Machine-learning estimates, not calculations

| formula | method | remark | ideal work of separation [J m⁻²] |
|---|---|---|---|
| P63/mmc Tc(10-11) on R-3m RbTbSe2(10-11) | ML-predicted r2SCAN+rVV10 | this method failed a lab check: work of separation | 1.34 |
| I41md TaP(103) on Fm-3m GeTe(111) | ML-predicted r2SCAN+rVV10 | this method failed a lab check: work of separation | 1 |
| cubic LuPd (110)/orthorhombic Mo2C (111) interface | ML-predicted r2SCAN+rVV10 | - | 3.14 |
| cubic HfMo2 (100)/tetragonal Zr5Te4 (110) interface | ML-predicted r2SCAN+rVV10 | - | 2.25 |
| orthorhombic ZrSi2 (010)/tetragonal WSi2 (001) interface | ML-predicted r2SCAN+rVV10 | - | 3.58 |
| tetragonal Gd2BiO2 (103)/orthorhombic Sr2PdO3 (001) interface | ML-predicted r2SCAN+rVV10 | this method failed a lab check: work of separation | 0.96 |
| orthorhombic CoB (001)/cubic HfB12 (100) interface | ML-predicted r2SCAN+rVV10 | - | 4.64 |
| interface between Li (110) and V-ended VB2 (0001) (aluminium diboride structure) | ML-predicted r2SCAN+rVV10 | this method has passed no lab check, and failed one on pairs that react | 2.13 |
| Be(0001) on Y-ended YB2(11−21) (aluminium diboride structure) | ML-predicted r2SCAN+rVV10 | this method has passed no lab check, and failed one on pairs that react | 1.71 |
| cubic Pt (110)/cubic TiC (100) interface | ML-predicted r2SCAN+rVV10 | - | 3.3 |
| hexagonal ZnS (10-10)/trigonal HfSe2 (0001) interface | ML-predicted r2SCAN+rVV10 | - | 0.3 |
| tetragonal Zr3Te (100)/tetragonal FePd (001) interface | ML-predicted r2SCAN+rVV10 | - | 3.62 |